According to ML-r²SCAN+rVV10, C6H16N2O10Te2Pt2 (space group P-1, triclinic) has an estimated hydrostatic deformation potential of the lowest direct gap (dE/d ln V) of 0.80 eV.

At the ML-r²SCAN+U level, LiV2O5 (space group Pmn2_1, orthorhombic) shows an estimated hydrostatic deformation potential of the lowest direct gap (dE/d ln V) of 0.89 eV.

At the ML-r²SCAN+rVV10 level, BaP2Se6 (space group C2, monoclinic) shows an estimated hydrostatic deformation potential of the lowest direct gap (dE/d ln V) of 1.89 eV.

At the ML-r²SCAN+rVV10 level, P12H10N2O (space group Pc, monoclinic) shows an estimated hydrostatic deformation potential of the lowest direct gap (dE/d ln V) of 1.91 eV.

According to ML-r²SCAN+U, CaMnF4 (space group Cmc2_1, orthorhombic) has an estimated hydrostatic deformation potential of the lowest direct gap (dE/d ln V) of -0.08 eV.

At the ML-r²SCAN+rVV10 level, HfP2Te6 (space group Fdd2) shows an estimated hydrostatic deformation potential of the lowest direct gap (dE/d ln V) of 2.08 eV.

According to ML-r²SCAN+U, Ta2Al2CuO9 (space group Pbam) has an estimated hydrostatic deformation potential of the lowest direct gap (dE/d ln V) of 0.89 eV.

At the ML-r²SCAN+U level, ZnTiRe(PO4)3 (space group R3c, rhombohedral) shows an estimated hydrostatic deformation potential of the lowest direct gap (dE/d ln V) of -0.23 eV.

At the ML-r2SCAN meta-GGA level, NaHSeS4 (space group P-1, triclinic) shows an estimated hydrostatic deformation potential of the lowest direct gap (dE/d ln V) of 0.82 eV.

At the ML-r²SCAN+rVV10 level, GdBSe2 (space group Pmc2_1, orthorhombic) shows an estimated hydrostatic deformation potential of the lowest direct gap (dE/d ln V) of -0.06 eV.

According to ML-r²SCAN+rVV10, C20H11F2NO2 (space group P-1, triclinic) has an estimated hydrostatic deformation potential of the lowest direct gap (dE/d ln V) of 0.78 eV.

At the ML-r²SCAN+U level, Na2NiO2 (space group Immm, orthorhombic) shows an estimated hydrostatic deformation potential of the lowest direct gap (dE/d ln V) of -1.71 eV.

According to ML-r2SCAN meta-GGA, Sr3Zn2Fe2O5Se2 (space group I4/mmm, tetragonal) has an estimated hydrostatic deformation potential of the lowest direct gap (dE/d ln V) of -1.43 eV.

According to ML-r²SCAN+U, La2CoGaO6 (space group P4/nmm, tetragonal) has an estimated hydrostatic deformation potential of the lowest direct gap (dE/d ln V) of -1.62 eV.

According to ML-r²SCAN+rVV10, Hg3SbSe4I (space group P6_3mc, hexagonal) has an estimated hydrostatic deformation potential of the lowest direct gap (dE/d ln V) of 0.10 eV.

At the ML-r2SCAN meta-GGA level, YPtF7 (space group P2_1/c, monoclinic) shows an estimated hydrostatic deformation potential of the lowest direct gap (dE/d ln V) of -1.78 eV.

At the ML-r2SCAN meta-GGA level, Ca3Cu2Mg2P4 (space group P-3m1, trigonal) shows an estimated hydrostatic deformation potential of the lowest direct gap (dE/d ln V) of -0.43 eV.

At the ML-r2SCAN meta-GGA level, Sr4InB2O4F10 (space group P42mc) shows an estimated hydrostatic deformation potential of the lowest direct gap (dE/d ln V) of -0.81 eV.

At the ML-r²SCAN+U level, CaMn3FeCoO10 (space group P6_3/mmc, hexagonal) shows an estimated hydrostatic deformation potential of the lowest direct gap (dE/d ln V) of 0.06 eV.

At the ML-r²SCAN+U level, TaVO4 (space group C2/m, monoclinic) shows an estimated hydrostatic deformation potential of the lowest direct gap (dE/d ln V) of 1.84 eV.

At the ML-r2SCAN meta-GGA level, Sn2Cl3 (space group C2/m, monoclinic) shows an estimated hydrostatic deformation potential of the lowest direct gap (dE/d ln V) of 1.72 eV.

According to ML-r²SCAN+rVV10, Ba6Mg7Cd2Sb15As3 (space group Cmc2_1, orthorhombic) has an estimated hydrostatic deformation potential of the lowest direct gap (dE/d ln V) of 0.40 eV.

At the ML-r2SCAN meta-GGA level, MgSc3SiO6(BO3) (space group Pnma, orthorhombic) shows an estimated hydrostatic deformation potential of the lowest direct gap (dE/d ln V) of -2.16 eV.

According to ML-r2SCAN meta-GGA, ScAg3Se3 (space group R-3, rhombohedral) has an estimated hydrostatic deformation potential of the lowest direct gap (dE/d ln V) of -1.24 eV.